Estimates for ideal, clean interfaces

Crystal; Functional; Remark; Work of separation [J/m²]
P6/mmm ScB2(0001) on P42/mnm RuO2(110); ML-predicted r2SCAN+rVV10; -; 5.69
ScAl3(100) (Pm-3m) grown on LaLuO3(001) (Pnma); ML-predicted r2SCAN+rVV10; this method failed a lab check: work of separation; 1.71
Im-3m Fe(100) on Fd-3m Si(111); ML-predicted r2SCAN+rVV10; this method failed a lab check: work of separation; 4.1
HfSi(001) (Pnma) grown on CuCl(110) (F-43m); ML-predicted r2SCAN+rVV10; this method failed a lab check: work of separation; 1.77
Pnma Ni2Si(100) on Pm-3m TmTl(110); ML-predicted r2SCAN+rVV10; -; 3.13
ScAl3(111) (Pm-3m) grown on Na2O(111) (Fm-3m); ML-predicted r2SCAN+rVV10; this method failed a lab check: work of separation; 0.45
Fm-3m Yb(110) on I4/mmm OsAl2(001); ML-predicted r2SCAN+rVV10; this method failed a lab check: work of separation; 1.85
Fe3Al(110) (Fm-3m) grown on BaTiO3(010) (Amm2); ML-predicted r2SCAN+rVV10; this method failed a lab check: work of separation; 1.8
Ir4Si5(100) (P21/m) grown on FeRh(111) (Pm-3m); ML-predicted r2SCAN+rVV10; -; 3.61
P63/mmc Hf(0001) on Im-3m Cs(110); ML-predicted r2SCAN+rVV10; -; 0.84
PrOCl(001) (P4/nmm) grown on Sb2Se3(101) (Pnma); ML-predicted r2SCAN+rVV10; -; 0.25
Hf5Ge3(10-10) (P63/mcm) grown on Ga2AsP(112) (P-4m2) [zincblende (110)]; ML-predicted r2SCAN+rVV10; this method failed a lab check: work of separation; 2.6
Y2BiO2(101) (I4/mmm) grown on ZrW2(110) (Fd-3m); ML-predicted r2SCAN+rVV10; -; 2.52
LaTaO4(100) (P21/c) grown on CsPbCl3(110) (Pm-3m); ML-predicted r2SCAN+rVV10; -; 0.67
Fm-3m BaS(100) on Pnnm RuAs2(101); ML-predicted r2SCAN+rVV10; -; 0.78
HfC(100) (Fm-3m) grown on SiO2(100) (P41212); ML-predicted r2SCAN+rVV10; this method failed a lab check: work of separation; 2.11
Fm-3m Ir(100) on P-43m Cu3TaS4(100); ML-predicted r2SCAN+rVV10; this method failed a lab check: work of separation; 1.92
Mo2N(101) (I41/amd) grown on MgSe2(110) (Pa-3); ML-predicted r2SCAN+rVV10; this method failed a lab check: work of separation; 3
IrO2(110) (P42/mnm) grown on ZrO2(111) (Fm-3m); ML-predicted r2SCAN+rVV10; this method failed a lab check: work of separation; 1.85
Na(110) on BaWO4(101) (scheelite structure); ML-predicted r2SCAN+rVV10; this method failed a lab check: a work of adhesion's change between two substrates; 0.52
Nb3B2(110) (P4/mbm) grown on Lu2SiO5(20-1) (C2/c); ML-predicted r2SCAN+rVV10; this method failed a lab check: work of separation; 1.78
Pm-3m Sc3InN(110) on I4/mcm Ta5Ge3(110); ML-predicted r2SCAN+rVV10; -; 2.73
Ce(001) on TiSi2(111) (C54 structure); ML-predicted r2SCAN+rVV10; this method has passed no lab check, and failed one on pairs that react; 2.66
Nb3Ge(111) (Pm-3n) grown on RbLaS2(0001) (R-3m); ML-predicted r2SCAN+rVV10; this method failed a lab check: work of separation; 0.29
Fddd TiSi2(001) on Fm-3m Rb2Se(111); ML-predicted r2SCAN+rVV10; this method failed a lab check: work of separation; 0.4
Al(111)/Nb-terminated 211 MAX-structured Nb2AlC(0001) stack; ML-predicted r2SCAN+rVV10; this method has passed no lab check, and failed one on pairs that react; 3.96
PrCd(100) (Pm-3m) grown on NbO(100) (Pm-3m); ML-predicted r2SCAN+rVV10; -; 2.4
TlBr(110) (Pm-3m) grown on Ge4As2Te7(0001) (R-3m); ML-predicted r2SCAN+rVV10; -; 0.3
NdZn(111) (Pm-3m) grown on V3S(101) (I-42m); ML-predicted r2SCAN+rVV10; -; 2.93
Ca(001)/VSi-terminated A15-structured V3Si(001) stack; ML-predicted r2SCAN+rVV10; this method has passed no lab check, and failed one on pairs that react; 2.29
CaCl2(110) (Pnnm) grown on CsHgF3(110) (Pm-3m); ML-predicted r2SCAN+rVV10; -; 0.63
P6/mmm SrAg5(10-10) on Pm-3m TiIr3(111); ML-predicted r2SCAN+rVV10; -; 2.67